Machine-learning estimates

1. AlBIr2La in Cmcm, no. 63: ML-DFT-r2SCAN shear modulus 55 GPa
2. Ba12Ir6O42Sn3Te2Tm4 in P1, no. 1: ML-DFT-r2SCAN shear modulus 68 GPa
3. CdMg5S4Te2 in Pm, no. 6: ML-r2SCAN+rVV10 shear modulus 17 GPa
4. Ti2Ga3Fe4Co3 in P4/mmm: ML-DFT-r2SCAN shear modulus 84 GPa